* Ti<sub>2</sub>Nb<sub>6</sub>O<sub>11</sub> (001) surface (C2/m), from the bulk band edges: ML-HSE06 VBM depth below vacuum 4.33 eV
* Sr<sub>2</sub>HfSnO<sub>6</sub> (Fm-3m): ML-r2SCAN average electron effective mass 0.38 m₀
* Ra<sub>2</sub>ZnMoO<sub>6</sub> (Fm-3m): ML-r2SCAN estimated band gap 2.60 eV
* (Ta<sub>2</sub>O<sub>5</sub>)<sub>0.6</sub>(HfO<sub>2</sub>)<sub>0.4</sub> glass: ML-r2SCAN+rVV10 (remark: a learned potential made the glass) mass density (ρ) 7.98 g cm⁻³
* Y<sub>2</sub>Pt<sub>9</sub>Cu (P4/mmm): ML-r2SCAN incompressibility 202 GPa
* Ti<sub>0.62</sub>Zr<sub>0.38</sub>O<sub>1.634</sub>N<sub>0.244</sub> glass: ML-r2SCAN+rVV10 (remark: a learned potential made the glass) mass density (ρ) 4.67 g cm⁻³
* Ge<sub>2</sub>Si (101) surface (Pmma): ML-r2SCAN specific surface energy 1.23 J m⁻²
* CoMnO3 (R-3), neutral O vacancy, O-rich: ML-r2SCAN defect formation energy 3.68 eV
* AgUS<sub>3</sub> (11-20) surface (R3c): ML-r2SCAN+rVV10 specific surface energy 0.59 J m⁻²
* In (001)/RuAl<sub>2</sub> (111): ML-r2SCAN+rVV10 with HSE06 band edges (remark: this method failed a lab check) electron injection barrier 0.78 eV
* CaMnTeO<sub>6</sub> (0001) surface (P312): ML-r2SCAN+U specific surface energy 1.01 J m⁻²
* Al<sub>11</sub>V<sub>12</sub>Ga<sub>2</sub>Si<sub>3</sub>Se<sub>12</sub> (P4/mmm): ML-r2SCAN Drude plasma frequency 2.04 eV
* ScZn<sub>2</sub>Ga (010) surface (Cmcm): ML-PBEsol specific surface energy 1.22 J m⁻²
* Sn<sub>2</sub>Nb<sub>2</sub>O<sub>5</sub> (010) surface (Pma2): ML-r2SCAN+rVV10 electron work function 4.13 eV
* NaLiIn<sub>2</sub>Hf<sub>4</sub>S<sub>12</sub> (C2/m), neutral vacant S site, S-rich conditions: ML-r2SCAN defect formation energy 3.01 eV
* Ba<sub>8</sub>Pt<sub>5</sub> (Amm2): ML-r2SCAN+rVV10 shear modulus G 12.3 GPa